Surrogate-model predictions

estimated HSE06 run on CdTe, -2 state of C substituting Te and migrating via a Te vacancy, zinc-blende finished: migration barrier = 1.98 eV
ML-predicted HSE06 run on SiC (P63mc), S_C bound to a nearest-neighbour C vacancy with charge -2, 4H finished: migration energy = 4.12 eV
ML-predicted HSE06 run on SnO, Pd_int carrying total charge +1, tetragonal finished: kinetic barrier to long-range diffusion = 0.61 eV
ML-estimated HSE06 run on HfZrO4 (Pc), nearest-neighbor pair of an extra, interstitial N atom and a missing Hf atom, an ordered alloy (remark: shallow levels aren't counted) finished: energy of the -1/-2 transition above the valence band top = 2.32 eV
ML-HSE06 run on zinc-blende InP, substitutional phosphorus on the indium sublattice beside substitutional boron on the indium sublattice (remark: shallow levels aren't counted) finished: transition level above valence band (+2/+1) = 0.9 eV
ML-HSE06 run on rhombohedral perovskite LaAlO3, As atom occupying an O site paired with Ge at a La site (remark: shallow levels aren't counted) finished: E(0/-2) − E_VBM = 3.87 eV
ML-predicted HSE06 run on zinc-blende GaAs (F-43m), Cl substituting for As next to Zn at a Ga site (remark: shallow levels aren't counted) finished: +1/-1 level relative to the VBM = 1.28 eV
ML-estimated HSE06 run on B3 AlAs, complex of one Hf atom in place of a host Al atom and Hf occupying one Al site at nearest-neighbour separation finished: binding energy (positive if they attract) (Hf_Al(0) + Hf_Al(+1) → Hf_Al–Hf_Al(+1)) = 0.22 eV
estimated HSE06 run on rutile GeO2, first-neighbour pair formed by As occupying one Ge site and the C_O substitutional defect (remark: shallow levels aren't counted) finished: transition level below conduction band (+1/0) = 1.98 eV
ML-predicted HSE06 run on α-quartz SiO2, Fe_i-Na_i pair finished: binding energy, neutral complex from neutral partners = 1.11 eV
ML-predicted r2SCAN run on Rh, Rh-site Hf with an adjacent Rh vacancy, fcc finished: energy barrier for diffusion (excluding formation) = 1.97 eV
surrogate HSE06 run on monoclinic HfO2, one S atom in place of a host O atom paired with Re substituting for Hf at nearest-neighbour distance finished: pair binding energy for a Fermi level at the conduction band's bottom = 1.19 eV
ML-HSE run on Cu₂O (Pn3̄m), vanadium interstitial defect next to a Lu atom occupying a Cu lattice site finished: binding energy ((Lu_{Cu}-vanadiumᵢ)³⁺ from Lu_{Cu}²⁺ + vanadiumᵢ⁺, energy released on pairing) = -0.71 eV
surrogate HSE06 run on hexagonal La2O3, Se replacing an O atom paired with the O vacancy finished: energy released by the reaction Se_O(0) + v_O(+1) → Se_O–v_O(+1) = 0.48 eV
estimated HSE06 run on wurtzite AlN (P63mc), Ta-on-Al substitution immediately neighbouring Mo substituting for Al finished: stabilization energy of the pair in Mo_Al(-1) + Ta_Al(-1) → Mo_Al–Ta_Al(-2) = 1.36 eV
ML-HSE06 run on α-BeO, nearest-neighbor pair of a P atom occupying an O site and Na substituting for Be (remark: shallow levels aren't counted) finished: -1/-2 thermodynamic level below the CBM = 4.83 eV
estimated r2SCAN run on YOF, Mn_i carrying total charge +2, rhombohedral finished: activation energy for migration = 2.04 eV
ML-predicted HSE06 run on bulk 2H-WSe2, Re_W substitutional defect with C substituting for Se as its nearest neighbour finished: binding energy at E_F = mid-gap = 0.56 eV
surrogate HSE06 run on SnO2, interstitial Si with charge +2, rutile finished: activation energy for migration = 1.07 eV
surrogate HSE06 run on α-Al2O3 (R-3c), Ti on the Al sublattice as a nearest neighbour of the Cu_i defect (remark: shallow levels aren't counted) finished: thermodynamic charge transition level (+4/+3) from the valence band = 0.36 eV
estimated HSE06 run on monoclinic ZrO2 (P21/c), Sr on the Zr site paired with a W atom occupying a Zr site finished: energy gain upon Sr_Zr(0) + W_Zr(+2) + h⁺ → Sr_Zr–W_Zr(+3) = 0.42 eV
estimated r2SCAN run on zinc-blende ZnTe, substitutional As on the Te sublattice diffusing with a Te vacancy, q = -1 finished: migration barrier = 1.99 eV
surrogate HSE06 run on diamond-cubic Ge (Fd-3m), nearest-neighbour configuration of In on the Ge sublattice and the Be interstitial (remark: shallow levels aren't counted) finished: position of the +1/-1 level above the VBM = 0.69 eV
estimated HSE06 hybrid DFT run on diamond (C), fluorine interstitial adjacent to the vanadium interstitial finished: binding energy (positive if they attract) (between neutral defects) = 5.78 eV
ML-estimated HSE06 run on wurtzite GaN, F at a site normally held by N as a nearest neighbour of one C atom in place of a host N atom (remark: shallow levels aren't counted) finished: (+1/-1) level measured from the valence band maximum = 3.03 eV
ML-HSE06 run on HfSiO4 (I41/amd), P_Si substitutional defect directly beside the Zn_Si substitutional defect finished: energy gain upon P_Si(+1) + Zn_Si(-2) → P_Si–Zn_Si(-1) = 0.69 eV
ML-HSE06 run on beta-Si3N4 (P63/m), nearest-neighbor pair of scandium on the silicon site and a germanium atom occupying a silicon site finished: charge-conserving binding energy for Ge_Si(0) + Sc_Si(+1) → Ge_Si–Sc_Si(+1) = 0.06 eV
estimated HSE06 run on monoclinic Ga2O3, molybdenum atom occupying a gallium site paired with a missing gallium atom finished: complex binding energy for total charge 0 = 2.97 eV
ML-HSE06 run on silicon, nearest-neighbour pair of an extra N atom between lattice sites and substitutional Au on the Si site finished: fixed-charge binding energy (q = 0) = 1.46 eV
ML-predicted HSE06 run on bixbyite In2O3 (Ia-3), nearest-neighbour pair of an interstitial Cu atom and the In monovacancy finished: neutral complex dissociation energy = 3.83 eV
surrogate r2SCAN run on TiO2 (I41/amd), migration of interstitial Ni, anatase, charge 0 finished: migration barrier = 0.59 eV
ML-estimated r2SCAN run on ZnO, H_int [-1], wurtzite finished: migration barrier = 1.05 eV